Surrogate-model predictions

According to ML-r²SCAN+rVV10, a Rh(111) [Fm-3m]/ZrIr₃(100) [Pm-3m] junction has a work of separation of 5.35 J/m².
According to ML-r²SCAN+rVV10, a PtSe₂(0001) [P-3m1]/VH₂(110) [Fm-3m] junction has a work of separation of 1.12 J/m².
According to ML-r²SCAN+rVV10, a PaN(111) [Fm-3m]/PbI₂(0001) [P6₃mc] [4H polytype] junction (remark: this method failed a lab check: work of separation) has a work of separation of 1.06 J/m².
According to ML-r²SCAN+rVV10, KTaO₃(110) (cubic perovskite type) covered by Nb(110) (remark: this method failed a lab check: a work of adhesion's change between two substrates) has a work of separation of 1.8 J/m².
At the ML-r²SCAN+rVV10 level, a RhTe(10-10) [P6₃/mmc]/BeS(110) [F-43m] junction (remark: this method failed a lab check: work of separation) shows a work of separation of 0.25 J/m².
According to ML-r²SCAN+rVV10, CeO₂(110) (fluorite type) covered by V(110) (remark: this method failed a lab check: a work of adhesion's change between two substrates) has a work of separation of 3.28 J/m².
At the ML-r²SCAN+rVV10 level, P63/mmc Os(0001) on I4/mcm Ir3Si(101) shows a work of separation of 5.57 J/m².
According to ML-r²SCAN+rVV10, a ZnCN₂(110) [I-42d]/CaMoO₄(112) [I4₁/a] junction has a work of separation of 0.57 J/m².
At the ML-r²SCAN+rVV10 level, a LiTl(111) [Pm-3m]/AuZn(100) [Pm-3m] junction shows a work of separation of 1.91 J/m².
According to ML-r²SCAN+rVV10, P63/mmc Ru(10-11) on Pnma CuSbS2(001) (remark: this method failed a lab check: work of separation) has a work of separation of 2.24 J/m².
According to ML-r²SCAN+rVV10, WO₂(111) (tugarinovite type) covered by Ba(110) (remark: this method has passed no lab check, and failed one on pairs that react) has a work of separation of 1.6 J/m².
At the ML-r²SCAN+rVV10 level, SnO(001) (litharge type) covered by Pb(111) (remark: this method failed a lab check: a work of adhesion's change between two substrates) shows a work of separation of 0.37 J/m².